Estimates for ideal, clean interfaces

When the PdSe2(001)/NaCl(100) interface is calculated with ML-r²SCAN+rVV10, the work of separation is 0.23 J/m².
When the CoSi(110)/MoP(10-11) interface is calculated with ML-r²SCAN+rVV10, the work of separation is 3.37 J/m².
When Y(0001)/LiCl(110) is calculated with ML-r²SCAN+rVV10 (remark: this method failed a lab check: a work of adhesion's change between two substrates), the work of separation is 0.73 J/m².
When P6/mmm YSi2(10-10) on P63/mmc Os(0001) is calculated with ML-r²SCAN+rVV10, the work of separation is 3.9 J/m².
We ran ML-r²SCAN+rVV10 on the PbI2(0001) [4H polytype]/rhombohedral LaAlO3(0001) interface and found that its work of separation is 0.3 J/m².
When Fm-3m LuS(100) on I4/mmm Sr3Ti2O7(001) is calculated with ML-r²SCAN+rVV10 (remark: this method failed a lab check: work of separation), the work of separation is 2.07 J/m².
We ran ML-r²SCAN+rVV10 on the Mo(100)/ScNi2(100) interface and found that its work of separation is 4.32 J/m².
When the SrNbO3(101)/BaO(100) interface is calculated with ML-r²SCAN+rVV10 (remark: this method failed a lab check: work of separation), the work of separation is 2.73 J/m².
We ran ML-r²SCAN+rVV10 on the HgI2(001)/MgH2(110) interface and found that its work of separation is 0.18 J/m².
We ran ML-r²SCAN+rVV10 on the Fe4N(110)/ScVO4(101) interface (remark: this method failed a lab check: work of separation) and found that its work of separation is 1.78 J/m².
When Os(0001)/K-terminated KMgF3(001) is calculated with ML-r²SCAN+rVV10 (remark: this method failed a lab check: a work of adhesion's change between two substrates), the work of separation is 0.35 J/m².
When the LaS(100)/Ca3SnO(100) interface is calculated with ML-r²SCAN+rVV10 (remark: this method failed a lab check: work of separation), the work of separation is 0.82 J/m².
When the Hf2Si(101)/ZrPtGe(001) interface is calculated with ML-r²SCAN+rVV10, the work of separation is 3.98 J/m².
We ran ML-r²SCAN+rVV10 on P63/mcm Ta5N6(0001) on Pm-3m TmTl(110) and found that its work of separation is 2.47 J/m².
We ran ML-r²SCAN+rVV10 on Ce(111) on Al-ended LiAlO2(101) (γ-LiAlO2 structure) (remark: this method failed a lab check: a work of adhesion's change between two substrates) and found that its work of separation is 2.13 J/m².
When Be(0001)/Ta-terminated ε-TaN-structured TaN(0001) is calculated with ML-r²SCAN+rVV10 (remark: this method has passed no lab check, and failed one on pairs that react), the work of separation is 4.76 J/m².